ZnH8C14N7 (#129); ML-r²SCAN+rVV10 shifted to the HSE06 gap; refractive index at 589 nm 1.79
Hg2SeS (#115); ML-r²SCAN+rVV10; colour CIELAB (L*) 61.0
ZnBeAlPN4 (P21/c), at 300 K; ML-r²SCAN; frequency below which heat is carried (90%) 210 cm-1
Si0.4375Ge0.4375Sn0.125/Si0.1875Ge0.8125 on Ge(001); ML-HSE06 + SOC; predicted first layer's gap 0.77 eV
Li60Ta11PO60 (#12); ML-r²SCAN; formation energy with spin-orbit coupling -2.47 eV/atom
HoNb2O5N (#1); ML-r²SCAN + SOC (remark: 4f levels left out); r2SCAN gap with the coupling 2.90 eV
Hf2Mg5Zr3Ag10 (#191); ML-r²SCAN; colour CIELAB (L*) 79.3
Pd3Au4In (Immm); ML-r²SCAN; vibrational free energy (298 K) -58 meV/atom